Surrogate-model predictions

{"formula": "orthorhombic SrSn(111) on a cubic Nb(111) substrate", "xc": "ML-r²SCAN+rVV10", "interfacial work of separation [J/m^2]": 2}
{"formula": "orthorhombic Pb3O4(110) on a cubic Rb2PtCl6(111) substrate", "xc": "ML-r²SCAN+rVV10", "interfacial work of separation [J/m^2]": 0.31}
{"formula": "tetragonal BaWO4(001) on an orthorhombic SiSe2(110) substrate", "xc": "ML-r²SCAN+rVV10", "interfacial work of separation [J/m^2]": 0.21}
{"formula": "cubic ThP(100) on a cubic CdSe(110) substrate", "xc": "ML-r²SCAN+rVV10", "remark": "this method failed a lab check: work of separation", "interfacial work of separation [J/m^2]": 1.03}